Rough figures, taken from calculations and perturbed at random

Crystal & System & Method & Remark & Result \\
\hline
monoclinic HfO2 & complex of substitutional Ca on the Hf sublattice and F in place of one O atom & approximate HSE06 & at or just beyond a band edge in HSE06 & E(-1/-2) − E_VBM 5.67 eV \\
α-quartz SiO2 & C on Si's site next to interstitial K & approximate HSE06 & - & neutral binding energy 2.08 eV \\
4H-SiC & Mg_Si substitutional defect and the Si monovacancy on neighbouring sites & approximate HSE06 & Mg_Si–v_Si(-1) can rearrange into a lower defect; the host may rearrange around Mg_Si–v_Si(-1); Mg_Si–v_Si can rearrange into a lower defect; v_Si can rearrange into a lower defect & complex binding energy, Mg_Si(-1) + v_Si(0) → Mg_Si–v_Si(-1) 0.29 eV \\
monoclinic ZrO2 & Hf-on-Zr substitution paired with Ta substituting for Zr at nearest-neighbour distance & approximate HSE06 & - & (+1/0) level measured from the valence band maximum 4.12 eV \\
alpha-Al2O3 & interstitial Cu atom and Ga at a site normally held by Al side by side & approximate HSE06 & - & binding energy (positive if they attract) (Ga_Al(0) + Cu_i(+2) → Ga_Al–Cu_i(+2)) 0.35 eV \\